Si2Te3S (Cm); ML-r2SCAN and r2SCAN+rVV10; electronic permittivity 5.99
triclinic Na6AgBiAs2I (No. 2); ML-r2SCAN and r2SCAN+rVV10; electronic permittivity 8.1
monoclinic RuGaS (No. 14); ML-HSE06 hybrid DFT; electronic permittivity 17.9
rhombohedral Sr3CaTiO6 (No. 167); ML-HSE06 hybrid DFT; electronic permittivity 3.77
monoclinic C15H14N2O4 (No. 15); ML-r2SCAN meta-GGA; electronic permittivity by r2SCAN 2.98
orthorhombic CaMgSnO4 (No. 62); ML-HSE06 hybrid DFT; electronic permittivity 3.28
triclinic Pd(PF6)2 (No. 2); ML-r2SCAN and r2SCAN+rVV10; electronic permittivity 2.22
orthorhombic CaCrF5 (No. 19); ML-HSE06, on the structure from r2SCAN; electronic permittivity 2.16
Sr2Li4NiTeO9 (Pmm2); ML-HSE06 hybrid DFT; electronic permittivity 3.67
tetragonal ordered Rb2Si0.5Ge0.5Se3 (No. 121); ML-r2SCAN and HSE06; electronic permittivity 3.97
Ba2Zr2Ti2TeO13 (P-3); ML-r2SCAN meta-GGA; electronic permittivity by r2SCAN 3.85
triclinic Sr3Sb2O6 (No. 2); ML-r2SCAN+U and PBEsol+U; electronic permittivity 3.80
monoclinic Al2NiTiO6 (No. 14); ML-r2SCAN+U and HSE06; electronic permittivity 4.11
LaY3Sc4O12 (Pm); ML-HSE06 hybrid DFT; electronic permittivity 4.12
Y7Bi3O10Cl10 (Pm); ML-r2SCAN and HSE06; electronic permittivity 3.80
hexagonal Ra3Te2O9 (No. 194); ML-HSE06, on the structure from r2SCAN; electronic permittivity in HSE06 3.42